These calculated values have been blurred a little, so none is exact.

The approximate HSE06 hybrid DFT functional places the total energy with the impurity replacing In in the first atomic layer of InP minus that with it at the main interface site for the Fe-on-Al or Fe-on-In substitutional defect at the interface of In₀.₅Al₀.₅As on (001) InP (1.43 × 10¹⁴ atoms per square centimeter) at 0.0 eV.
System: Cl on C's site next to interstitial H in 4H-SiC (P63mc); functional: approximate r2SCAN meta-GGA; pair binding energy (isolated defects minus complex) for (Cl(C)-Hᵢ)²⁺ from Cl(C)³⁺ + Hᵢ⁻: about 2.39 eV.
Our approximate r2SCAN with HSE06 band edges estimate of the n-SBH for Ge(001) with a TaMoN overlayer (remark: this method failed its lab check) is about 0.71 eV.
Q: What is the approximate r2SCAN meta-GGA [0 1 0] migration barrier for migration of the Cu interstitial in yttrium fluoride (Pnma, no. 62, orthorhombic, charge state +2, unpaired electrons: 1)? A: about 1.2 eV.
The entry for the W-Ba pair (W(Hf)–Ba(Hf)) in monoclinic hafnium oxide (P2₁/c, no. 14) records the approximate HSE06 hybrid DFT donor level (+/0) below E_c as 4.73 eV.
Checked the approximate HSE06 hybrid DFT pair binding energy (isolated defects minus complex) for neutral defects for the Si-Mg pair (Si(Ga)–Mg(Ga)) in wurtzite gallium nitride (P6₃mc, no. 186) and got 3.48 eV.
If approximate HSE06 hybrid DFT is used for the O-Ti pair (Oᵢ–Ti(Hf)) in monoclinic hafnium oxide, the resulting pair binding energy (isolated defects minus complex) for (Ti(Hf)-Oᵢ)²⁻ from Ti(Hf)⁰ + Oᵢ²⁻ is about 0.27 eV.
For the β-Ga₁.₇₅In₀.₂₅O₃/β-Ga₁.₅In₀.₅O₃ heterojunction, (001) orientation, at the in-plane lattice constant of β-In₀.₅Ga₁.₅O₃ (remark: this method failed a lab check: barrier for holes), the approximate dielectric-dependent hybrid + SOC valence band offset of β-In₀.₂₅Ga₁.₇₅O₃ with respect to β-In₀.₅Ga₁.₅O₃ is about -0.10 eV.
The table lists the approximate r2SCAN (VASP, relaxed, k points: 3) segregation energy with respect to a bulk site for Al in a void on the film side of the a-Ti₀.₅₀Si₀.₅₀/Si interface (wide sample 3, site 1, coordinated by 2 Ti and 6 Si) as -0.57 eV.
System: the Be-on-Ga or Be-on-In substitutional defect at the interface of In₀.₅Ga₀.₅As on (001) InP (0.72 × 10¹⁴ atoms per square centimeter); functional: approximate r2SCAN meta-GGA; interface segregation energy with respect to a bulk-like site in In₀.₅Ga₀.₅As: -0.02 eV.
In the approximate HSE06 hybrid DFT description of the O-Ge pair (Oᵢ–Ge(Y)) in bixbyite yttrium oxide (remark: Ge_Y–O_i(-1) is lower with its parts further apart), the pair binding energy (isolated defects minus complex) for E_F = E_v + E_g/2 is 0.74 eV.
Method: approximate r2SCAN+rVV10 with HSE06 band edges; property: valence band offset of Bi₂TeO₅ with respect to SnO; structure: Bi₂TeO₅(100) (Aem2) deposited on SnO(001) (P4/nmm); value: -2.1 eV.
Next is largely disordered BeIr/amorphous Al₂O₃, with 4.5 interfacial O atoms per nm² (remark: a learned potential made the glass), where approximate r2SCAN meta-GGA puts the unrelaxed W_sep at 2.6 J m⁻².
With approximate r2SCAN meta-GGA, the change in the band discontinuities ΔE_v and ΔE_c (Al₀.₂₅Ga₀.₇₅As minus GaAs) for P in place of As at the interface of Al0.25Ga0.75As on GaAs(001) (0.78×10¹⁴ per cm²) is 0.0 eV.
